Properties predicted by machine learning (not first-principles results):

Task: estimate the ML-r2SCAN result for Pr2Au5Zn5 [Pmmm, orthorhombic].
Answer: intrinsic resistivity at 300 K 29 μΩ-cm

Task: estimate the ML-r2SCAN+rVV10 result for the (11-1) surface of C10H4O2S2 [P21/c].
Answer: surface energy per unit area 0.2 J m-2

Task: estimate the ML-r2SCAN+rVV10 with HSE06 band edges result for a W2B(101) contact on ZnTe(100), lattice match 2 (remark: this method failed a lab check).
Answer: electron Schottky barrier 1.4 eV

Task: estimate the ML-r2SCAN+rVV10 result for the (0001) surface of Sr2Bi2Te5 [P-3m1].
Answer: IP 5.9 eV

Q: What does ML-r2SCAN+rVV10 with HSE06 band edges give for AgTcO4(001) on rhombohedral LaAlO3(01-12)?
A: The valence band offset ΔEv (positive if lower in the substrate) is -1.0 eV.

Task: estimate the ML-r2SCAN result for (SnO2)0.63(Ga2O3)0.253(In2O3)0.116 glass (remark: a learned potential made the glass).
Answer: total dielectric constant (electronic + ionic) 14

Q: What does ML-r2SCAN+rVV10 give for Ba2YO3 [P-3m1]?
A: The modulus of elasticity in shear is 56 GPa.

Task: estimate the ML-r2SCAN+rVV10 result for K3Sc2TiTe6 [C2/m, monoclinic].
Answer: predicted VBM–CBM gap 0.5 eV